Estimates, from a fitted model

Table. ML-estimated static relative permittivity.
Ba<sub>1.9</sub>Sr<sub>0.1</sub>YNbCe<sub>0.016</sub>O<sub>6.032</sub> = 43
Li<sub>9</sub>O<sub>35</sub>V<sub>14</sub> = 10
Cu<sub>3</sub>Ge<sub>2</sub>La<sub>3</sub>O<sub>14</sub>Sb = 15
Cs<sub>0.42</sub>K<sub>0.18</sub>Sn<sub>2</sub>As<sub>2</sub> = 20
Bi<sub>2</sub>Mn<sub>2</sub>O<sub>6</sub>Pb = 33
CoTa<sub>1.1</sub>Nb<sub>0.9</sub>O<sub>6</sub> = 28
Cs3As5O14 = 8
CuF<sub>4</sub>Zn = 6.5
TmPtPO6 = 10
Ba3S4 = 14
Mg3CaIrO6 = 12
Ag<sub>1.96</sub>Tl<sub>0.04</sub>Se = 20
cubic Sr<sub>2</sub>HoNbCe<sub>0.0144</sub>La<sub>0.0036</sub>O<sub>6.04</sub> [Fm-3m] = 32
Ba<sub>5</sub>O<sub>15</sub>Sb<sub>2</sub>Ta<sub>2</sub> = 21
B<sub>3</sub>O<sub>10</sub>PrSr<sub>4</sub> = 11
Br<sub>6</sub>Cs<sub>3</sub>Sm = 6.8